{"formula": "Lu₃In gate electrode on HfO₂, with 2 interfacial O atoms per nm²", "xc": "ML-r²SCAN", "remark": "a learned potential made the glass; this method failed a lab check", "EWF [eV]": 3.35}
{"formula": "Pt₃Hf gate electrode on Al₂O₃", "xc": "ML-r²SCAN", "remark": "a learned potential made the glass; this method failed a lab check", "EWF [eV]": 4.83}
{"formula": "largely disordered Ti3Ni on amorphous ZrO2", "xc": "ML-r²SCAN", "remark": "a learned potential made the glass; this method failed a lab check", "EWF [eV]": 3.65}
{"formula": "Nb₃Ti gate electrode on Al₂O₃, with 2 interfacial O atoms per nm²", "xc": "ML-r²SCAN", "remark": "a learned potential made the glass; this method failed a lab check", "EWF [eV]": 3.87}
{"formula": "CoSi gate electrode on SiO₂", "xc": "ML-r²SCAN", "remark": "a learned potential made the glass; this method failed a lab check", "EWF [eV]": 4.41}
{"formula": "NbSn gate electrode on ZrO₂", "xc": "ML-r²SCAN", "remark": "a learned potential made the glass; this method failed a lab check", "EWF [eV]": 4.29}
{"formula": "Al3Ga on amorphous SiO2", "xc": "ML-r²SCAN", "remark": "a learned potential made the glass; this method failed a lab check", "EWF [eV]": 3.96}
{"formula": "Tc₃Ba gate electrode on ZrO₂", "xc": "ML-r²SCAN", "remark": "a learned potential made the glass; this method failed a lab check", "EWF [eV]": 3.56}
{"formula": "crystalline Mo₃NbC₄ gate electrode on Al₂O₃, with 2 interfacial O atoms per nm²", "xc": "ML-r²SCAN", "remark": "a learned potential made the glass; this method failed a lab check", "EWF [eV]": 4.17}
{"formula": "Cu3W on amorphous ZrO2 with 7 O/nm² between them", "xc": "ML-r²SCAN", "remark": "a learned potential made the glass; this method failed a lab check", "EWF [eV]": 4.85}
{"formula": "largely disordered Lu₃W gate electrode on HfO₂, with 4.5 interfacial O atoms per nm²", "xc": "ML-r²SCAN", "remark": "a learned potential made the glass; this method failed a lab check", "EWF [eV]": 3.38}
{"formula": "Al3Co on amorphous ZrO2", "xc": "ML-r²SCAN", "remark": "a learned potential made the glass; this method failed a lab check", "EWF [eV]": 3.65}
{"formula": "ZnGa gate electrode on HfO₂", "xc": "ML-r²SCAN", "remark": "a learned potential made the glass; this method failed a lab check", "EWF [eV]": 3.84}
{"formula": "crystalline Ta₃ZrN₄ gate electrode on HfO₂, with 2 interfacial O atoms per nm²", "xc": "ML-r²SCAN", "remark": "a learned potential made the glass; this method failed a lab check", "EWF [eV]": 5.03}
{"formula": "Ni₃Ir gate electrode on Al₂O₃", "xc": "ML-r²SCAN", "remark": "a learned potential made the glass; this method failed a lab check", "EWF [eV]": 4.47}
{"formula": "Au₃Cd gate electrode on SiO₂", "xc": "ML-r²SCAN", "remark": "a learned potential made the glass; this method failed a lab check", "EWF [eV]": 4.24}